Estimates, from a fitted model

For each compound: ML-estimated ΔH_f [eV/atom]; ML-estimated total thermal conductivity [W/(m K)]; ML-estimated bulk modulus [GPa]
Zr3Mn4V2 (space group P6_3/mmc, #194): -0.23 7.9 122
B8Ru: -0.18 41.2 238
YBrO: -3.31 3.88 42.9
SnH0.0015Se0.87S0.1I0.0285: -0.43 0.82 32.8
Eu2Sn2S7 (space group Fd-3m): -1.26 1.23 63
dysprosium oxide fluoride: -4.22 5.1 143
HoFeS3: -1.45 1.70 80
Cu3S2Au: -0.21 0.83 74
SiPt3: -0.59 5.4 242
TmH4Br3O11: -0.73 1.12 27.5
K7Nb3ICl23: -1.76 0.58 13.6
Sn0.07Ge0.93O2: -1.94 19.3 116
MgH1.97F0.03: -0.28 10.4 53
MgPr3O: -1.31 19.1 62
Na0.85Cs0.15CeF4: -3.99 1.99 62
Ta5B3: -0.67 68 277
sodium ferric sulfate: -1.73 3.56 44.7
Ti2Nb: -0.03 13.8 123
LiYbCl4: -2.41 1.20 28.6
molybdenum monocarbide: -0.19 130 351
ceric molybdate: -2.44 2.26 48.8
Ca7GeO12: -2.71 2.91 102
SrIrN2O8: -0.96 1.56 41.4
LiZn4AsO7: -1.82 3.58 103